Estimates, from a fitted model

# ML-estimated mean atomic volume [Å³]; ML-estimated bulk modulus [gigapascals]; ML-estimated formation enthalpy [eV/atom]; ML-estimated fusion temperature [kelvin]; ML-estimated modulus of rigidity [GPa]
Rb5NiHO4, 21.0, 29.0, -1.35, 910, 10.1
AlPt2Sn [Fm-3m], 16.97, 168, -0.75, 1500, 46.3
Co0.8Zn1.2As2O7, 11.87, 92, -1.56, 1300, 42.4
Ag2OSe3Yb2, 20.3, 71, -1.59, 1400, 25.8
C3F4H5NY, 10.35, 23.0, -1.39, 510, 10.4
F2I3P [I4], 32.0, 8.7, -0.98, 340, 4.81
H5SbC7Br6O, 18.62, 8.7, -0.12, 450, 4.34
NdSi2Zn2 [I4/mmm], 18.18, 83, -0.49, 1400, 47.3
As2S6Zr, 23.0, 22.2, -0.68, 990, 15.0
Ni3Pd12Si4, 13.66, 184, -0.50, 1400, 60
AgF11MnZr2, 15.29, 50.0, -3.40, 1100, 22.3
LuTa6Se8, 20.5, 100, -0.94, 1900, 45.8
Rb5SnBi3 [P21/c], 43.7, 15.3, -0.48, 800, 6.6
AsCoOSr, 17.61, 82, -1.60, 1600, 44.4
Na8BeRu2F18, 12.53, 44.9, -2.79, 880, 20.8
CCaF3IrO3, 12.67, 57, -2.15, 1100, 24.4
Ba4BiNbO8, 17.53, 90, -2.78, 1800, 40.4
Ca2Bi2Au7, 21.6, 81, -0.42, 1000, 20.8
Cl2Na6S3Zn, 22.1, 29.7, -1.50, 1100, 16.4
CsErF4, 18.44, 42.0, -3.96, 1200, 19.3
NaNdO6Se2, 14.94, 48.5, -1.97, 1100, 24.7
LaH4P4Cl8NO8 [P21/c], 18.60, 16.0, -1.73, 510, 8.1
CsRb2, 98.0, 2.29, -0.04, 330, 0.82
Pd0.1Ni1.9P [P-62m], 11.34, 181, -0.53, 1400, 47.5
Br4La2O13, 15.83, 43.7, -0.99, 840, 19.2
CaK2O2, 18.58, 49.9, -2.08, 1400, 24.9
O6RuSr4 [R-3c], 14.63, 113, -2.66, 2000, 53
Tb0.1Gd1.9Co7, 14.69, 124, -0.19, 1500, 49.0
EuGe3H2Rb3S10, 25.5, 20.5, -0.99, 880, 10.4
SrFe14Si2Ir3Pb4, 14.94, 124, -0.10, 1400, 51
Gd1.29Sc0.71Se3, 24.4, 71, -2.02, 1800, 33.3
CeGeKS4, 26.0, 28.3, -1.53, 1400, 14.7